Approximate values from a learned model for real and hypothetical materials (not simulated directly).

According to ML-HSE06, YAl2In5Se12 (yttrium aluminum indium selenide) [P1, no. 1] has a predicted Eg of 2.14 eV. At the ML-RPBE level, a (10-10) slab of CsMgCoPt intermetallic [P6_3mc, no. 186] shows a RPBE adsorption energy of CH3 of 0.82 eV. According to ML-r2SCAN, a (101) slab of Pd5Ir4 intermetallic [I4/mmm, no. 139] has a surface energy σ of 2.12 J m⁻². According to an ML model of the study of adsorption in HSE06 (starting from r2SCAN's structures), a (10-11) slab of Sm2Zr4Co13 intermetallic [R3m, no. 160] has a hybrid-DFT (HSE06) adsorption energy for *C of 1.13 eV. According to ML-r2SCAN+rVV10, ordered Ba0.5Sr0.5Hf0.5Zr0.5O3 [F-43m, no. 216] has a predicted Eg of 4.01 eV. At the ML-r2SCAN level, a-HfO2 with a crystalline ScMo metal gate (remark: a learned potential made the glass) shows an unrelaxed work of adhesion of 4.02 J m⁻². According to ML-r2SCAN+rVV10 with HSE06 band edges, P6/mmm TaB2(10-11) on P63/mmc BaAgSb(0001) (remark: this method failed a lab check) has an n-type SBH of 0.86 eV. At the ML-r2SCAN with hybrid band edges level, a-Sr2Nd2O5 deposited on GaAs (remark: a learned potential made the glass; this method failed a lab check; 4f levels left out) shows a barrier height for electrons going from GaAs to Sr2Nd2O5 of 1.43 eV.